NaCoSb2PtO7 (No. 12) was studied in ML-PBEsol+U (remark: without LO-TO splitting), where its highest Γ-point phonon frequency equals 697 cm⁻¹.

TaSiN3 (No. 7) was studied in ML-r2SCAN meta-GGA (remark: without LO-TO splitting), where its highest Γ-point phonon frequency equals 1040 cm⁻¹.

Within ML-r2SCAN meta-GGA, NaCN2H (Pbcm) (remark: without LO-TO splitting) is found to have a highest Γ-point phonon frequency of 3476 cm⁻¹.

Cd2Ge3O8 (No. 12) was studied in ML-r2SCAN+U (remark: without LO-TO splitting), where its highest Γ-point phonon frequency equals 731 cm⁻¹.

Mn(SCN)2 (C2/m) was studied in ML-r2SCAN+rVV10 (remark: without LO-TO splitting), where its highest Γ-point phonon frequency equals 2165 cm⁻¹.

CaSn(SeO4)3 (No. 161) was studied in ML-r2SCAN meta-GGA (remark: without LO-TO splitting), where its highest Γ-point phonon frequency equals 1033 cm⁻¹.

V2O5 (Cmcm) was studied in ML-r2SCAN+rVV10 (remark: without LO-TO splitting), where its highest Γ-point phonon frequency equals 1065 cm⁻¹.

RbH3PO3F (No. 14) was studied in ML-r2SCAN meta-GGA (remark: without LO-TO splitting), where its highest Γ-point phonon frequency equals 2823 cm⁻¹.

Ca2(BO3)F (No. 62) was studied in ML-DFT (PBEsol) (remark: without LO-TO splitting), where its highest Γ-point phonon frequency equals 1338 cm⁻¹.

yttrium molybdenum nitride (YMo2N5) (No. 62) was studied in ML-r2SCAN meta-GGA (remark: without LO-TO splitting), where its highest Γ-point phonon frequency equals 995 cm⁻¹.

sodium potassium mercury arsenide (NaKHg2As2) (No. 164) was studied in ML-r2SCAN+rVV10 (remark: without LO-TO splitting), where its highest Γ-point phonon frequency equals 190 cm⁻¹.

Within ML-r2SCANh, Zn9Cd4Si10HgSb24 (No. 2) (remark: without LO-TO splitting) is found to have a highest Γ-point phonon frequency of 369 cm⁻¹.

Within ML-r2SCAN meta-GGA, calcium palladium fluoride (CaPdF6) (No. 148) (remark: without LO-TO splitting) is found to have a highest Γ-point phonon frequency of 609 cm⁻¹.

Within ML-r2SCAN+rVV10, KNaCa2Cl6 (R3) (remark: without LO-TO splitting) is found to have a highest Γ-point phonon frequency of 269 cm⁻¹.

tantalum pentoxide (Ta2O5) (No. 62) was studied in ML-HSE06 hybrid DFT (remark: without LO-TO splitting), where its highest Γ-point phonon frequency equals 993 cm⁻¹.

lanthanum molybdenum oxide (La3MoO7) (No. 20) was studied in ML-r2SCAN+U (remark: without LO-TO splitting), where its highest Γ-point phonon frequency equals 759 cm⁻¹.